Machine-learned estimates follow: all values approximate what the named method would give, and none is a calculation or measurement. Some random noise has been added.

Estimated r2SCAN+rVV10 puts the relaxed adhesion energy (work per area to split the interface, minimized over which surface keeps the impurity) for Pb(111)/Si-ended RuSi(111) (caesium chloride structure) with 8.8 atoms/nm² of Mg between film and substrate (remark: this method has passed no lab check, and failed one on pairs that react) at 1.38 J/m².
We report the estimated r2SCAN work of separation after relaxation for a film of Cr(110) on rock salt-type KCl(110) with C at 1/4 monolayer coverage at the interface (remark: not checked against measurements) as about 0.2 J/m².
Estimated bulk-to-interface transfer energy (dopant energy at the best interface site minus that in the semiconductor) for an interface between Re (hcp) and SiGe(110) containing an extra Co atom between lattice sites (remark: an idealized interface) (estimated r2SCAN): about -2.5 eV.
With estimated HSE06, the neutral-pair binding energy (positive when the pair is more stable than its separate neutral parts) for a single Ru adatom paired with Nb at a site normally held by Mo at nearest-neighbour distance in monolayer MoS2 is about 1.9 eV.
We report the estimated r2SCAN+rVV10 relaxed work of separation (impurity left on the energetically preferred surface) for a layer of Pd(111) on a substrate of PdCoO2(01-12) (delafossite structure) with C impurities at 1.3e15 cm⁻² sandwiched between them (remark: this method has passed no lab check, and failed one on pairs that react) as 1.98 J/m².
The predicted relaxed film-substrate work of separation for the Re(0001)/WO3(010) (monoclinic tungsten trioxide structure) stack with 13.5 atoms of B per square nanometre between the layers (remark: this method failed a lab check: a work of adhesion's change between two substrates), using estimated r2SCAN+rVV10, is about 0.8 J/m².
For reference, the estimated HSE06 binding energy (separated minus paired, all defects neutral) for monoclinic HfO2 with an interstitial Cr atom sitting right next to one Se atom in place of a host O atom is 0.21 eV.
When the Na-on-Si substitution and the Cr-on-Ge substitution on neighbouring sites in SiGe (F-43m) is treated with estimated HSE06, the neutral-state binding energy is 1.9 eV.
The entry for a complex of Ti on the W sublattice and the Cd_W substitutional defect at nearest-neighbour separation in monolayer WSe2 records the estimated HSE06 pair binding strength (energy by which the neutral pair lies below its separate neutral constituents) as about 1.02 eV.
If estimated r2SCAN is used for the Ni(001)-on-ZrO2(100) (polar orthorhombic hafnia structure) interface carrying Cr impurities at 1.4e15 cm⁻² (remark: not checked against measurements), the resulting work of separation (relaxed, with the impurity staying on whichever surface gives the lower energy) is about 2.8 J/m².
Modelling Ru on the Si sublattice adjacent to one Ni atom in an interstitial position in SiC (F-43m) with estimated HSE06, one finds that the neutral-state binding energy is 2.3 eV.
When Si (Fd-3m) containing Fe at an interstitial site attached to a complex of one vacancy and two P on adjoining lattice sites is treated with estimated HSE06, the attachment energy (one extra neutral interstitial joining a neutral cluster, positive if bound) is about 3.3 eV.
The estimated r2SCAN data give the work of separation (relaxed, with the impurity staying on whichever surface gives the lower energy) for a film of Co(0001) on Al-ended V2AlC(0001) (211 MAX structure) with Mn impurities at 9.9e14 cm⁻² at the interface (remark: not checked against measurements) as 3.78 J/m2.
We consider an overlayer of Au(001) on B-ended aluminium diboride-type NbB2(0001) with 9.0e14 O atoms per square centimetre at the buried interface (remark: this method has passed no lab check, and failed one on pairs that react), for which the estimated r2SCAN+rVV10 work of adhesion (energy per area to part the interface into relaxed surfaces, leaving the impurity where the energy is lower) is 0.7 J/m2.
At the estimated r2SCAN level, the interface segregation energy (referenced to the dopant inside the semiconductor, negative if the best interface site attracts it) for interstitial Pt at an interface site in the Yb/Si(111) stack (remark: an idealized interface) is -3.69 eV.
For reference, the estimated r2SCAN+rVV10 relaxed work of separation for Ru(0001)/rock salt-type SrO(110) with 12.5 atoms of N per square nanometre between film and substrate (remark: this method failed a lab check: a work of adhesion's change between two substrates) is about 1.3 J/m².
